Predictions of a model fitted to DFT for materials that may not exist (not calculations).

With ML-HSE06, we obtain for GdTbGaBO<sub>6</sub> (space group P2<sub>1</sub>, No. 4) (remark: without LO-TO splitting) a highest phonon wavenumber at q = 0 (without LO–TO splitting) of 1047 1/cm. With ML-r2SCAN+U, we obtain for Ba<sub>3</sub>ZnGe<sub>2</sub>O<sub>9</sub> (space group P1, No. 1) (remark: without LO-TO splitting) a highest phonon wavenumber at q = 0 (without LO–TO splitting) of 837 1/cm. With ML-r2SCAN+rVV10, we obtain for CsAlAs<sub>2</sub>Se<sub>5</sub> (space group I-42m, No. 121) (remark: without LO-TO splitting) a highest phonon wavenumber at q = 0 (without LO–TO splitting) of 388 1/cm. Calculations on KNiAsS<sub>4</sub> (space group P2, No. 3) with ML-r2SCAN+rVV10 (remark: without LO-TO splitting) yield a highest phonon wavenumber at q = 0 (without LO–TO splitting) of 450 1/cm.